Machine-learning estimates, not calculations

| Compound | Method | Remark | Work of separation W_sep [J/m^2] |
|---|---|---|---|
| PrCd(110)/Cu3Sn(100) interface | estimated r2SCAN+rVV10 | - | 2.14 |
| Si(100)/BaMg2As2(0001) interface | estimated r2SCAN+rVV10 | - | 1.25 |
| Zr5Al3C(0001)/ThNi2(0001) interface | estimated r2SCAN+rVV10 | - | 4.26 |
| SiTe2(0001)/ScPtSb(110) interface | estimated r2SCAN+rVV10 | this method failed a lab check: work of separation | 0.94 |
| HgIn(10-14)/TaP(101) interface | estimated r2SCAN+rVV10 | - | 1.88 |
| Co2Si(001)/Al2TiO5(010) interface | estimated r2SCAN+rVV10 | this method failed a lab check: work of separation | 1.3 |
| Mo2C(101)/Ru(0001) interface | estimated r2SCAN+rVV10 | - | 4.56 |
| hexagonal C(0001)/Sr(0001) interface | estimated r2SCAN+rVV10 | - | 1.06 |
| Nb3Se4(10-10)/Ca(100) interface | estimated r2SCAN+rVV10 | - | 1.52 |
| SnO(001)/LiF(100) interface | estimated r2SCAN+rVV10 | - | 0.22 |
| Fm-3m Pt(110) on R-3m NaErS2(10-14) | estimated r2SCAN+rVV10 | this method failed a lab check: work of separation | 2.01 |
| RbCl(100)/Ag3PS4(100) interface | estimated r2SCAN+rVV10 | - | 0.37 |